Predictions of a model fitted to DFT for materials that may not exist.

ML-r²SCAN predicts that Y$_{2}$ScZnO (space group P4/mmm, #123) has an unscreened plasma energy (minimum over polarisation directions) of 2.88 eV. ML-r2SCAN+rVV10 predicts that Sc$_{3}$In$_{3}$P$_{2}$ (space group Cmcm, #63) has a reflectance at a wavelength of 650 nm of 50.4 %.